Surrogate-model predictions

{"compound": "Ta2C (10-10)/LuRh2 (110) interface", "method": "estimated r2SCAN+rVV10", "work of interfacial separation [J/m^2]": 5.15}
{"compound": "NdCd (100)/Cr3C (001) interface", "method": "estimated r2SCAN+rVV10", "work of interfacial separation [J/m^2]": 3.62}
{"compound": "Cu (100)/MgI2 (0001) interface", "method": "estimated r2SCAN+rVV10", "remark": "this method failed a lab check: work of separation", "work of interfacial separation [J/m^2]": 0.35}
{"compound": "As (0001)/Sb (01-15) interface", "method": "estimated r2SCAN+rVV10", "work of interfacial separation [J/m^2]": 0.3}
{"compound": "MnF2 (110)/hexagonal Si3N4 (10-10) interface", "method": "estimated r2SCAN+rVV10", "work of interfacial separation [J/m^2]": 1.51}
{"compound": "Zr2InN (10-10)/In2Ge2O7 (010) interface", "method": "estimated r2SCAN+rVV10", "remark": "this method failed a lab check: work of separation", "work of interfacial separation [J/m^2]": 2.18}
{"compound": "P4/mbm Nb3Si2(110) on Pnma TiSi(001)", "method": "estimated r2SCAN+rVV10", "work of interfacial separation [J/m^2]": 3.83}
{"compound": "P6222 NbGe2(0001) on Fdd2 PtF4(100)", "method": "estimated r2SCAN+rVV10", "remark": "this method failed a lab check: work of separation", "work of interfacial separation [J/m^2]": 2.77}
{"compound": "KHoS2 (10-11)/NaCl (100) interface", "method": "estimated r2SCAN+rVV10", "work of interfacial separation [J/m^2]": 0.28}
{"compound": "MnPt (101)/Bi (01-12) interface", "method": "estimated r2SCAN+rVV10", "work of interfacial separation [J/m^2]": 1.71}
{"compound": "LaCd (111)/KO (111) interface", "method": "estimated r2SCAN+rVV10", "remark": "this method failed a lab check: work of separation", "work of interfacial separation [J/m^2]": 0.92}
{"compound": "Hf5Al3N (0001)/TaSi2 (0001) interface", "method": "estimated r2SCAN+rVV10", "work of interfacial separation [J/m^2]": 3.86}